Rough figures, taken from calculations and perturbed at random

formula; space group; system; theory; remark; result
alpha-Al2O3; R-3c, #167; defect pair of O-site F and Al-site La; approximate HSE06 hybrid DFT; -; pairing energy (> 0 is attractive) for F_O[-1] + La_Al[0] -> (F_O–La_Al)[-1] 1.15 eV
β-Ga2O3; -; defect pair of Ga-site Zr and an O vacancy; approximate HSE06 hybrid DFT; at or just beyond a band edge in HSE06; acceptor ionization energy (-1/0) 4.38 eV
AlN; -; defect pair of Al-site Hf and a N vacancy; approximate HSE06 hybrid DFT; -; pairing energy (> 0 is attractive) for Hf_Al[+1] + V_N[0] -> (Hf_Al–V_N)[+1] 0.97 eV
zircon-type ZrSiO4; -; defect pair of O-site F and a Zr vacancy; approximate HSE06 hybrid DFT; "the host may rearrange around F_O–v_Zr(+2); a lower state of F_O–v_Zr(+2) may be missing; the host may rearrange around F_O–v_Zr(+1)"; double donor level (+1/+2) above E_v 0.82 eV
monoclinic HfO2; P2_1/c, #14; diffusion of the W_Hf-V_Hf complex, q = -2; approximate r2SCAN meta-GGA; The r2SCAN search in the smaller supercell gave a path whose top lies 0.2 eV above this path's highest saddle in that same cell; migration energy along [0 0 1] 3.38 eV
zinc-blende SiGe; F-43m; Sb on Si's site next to a vacancy of Ge, an ordered alloy; approximate HSE06 hybrid DFT; "Sb_Si–v_Ge(0) can rearrange into a lower defect; Sb_Si–v_Ge(-1) can rearrange into a lower defect; Sb_Si–v_Ge can rearrange into a lower defect"; acceptor ionization energy (-1/0) 0.04 eV
rhombohedral perovskite LaAlO3; -; defect pair of Al-site Si and La-site Sr; approximate HSE06 hybrid DFT; -; pairing energy (> 0 is attractive) for Si_Al[+1] + Sr_La[-1] -> (Si_Al–Sr_La)[0] 0.58 eV
hexagonal La2O3; P-3m1; Si on La's site next to interstitial H; approximate HSE06 hybrid DFT; -; transition level (-2/0) above E_v 4.53 eV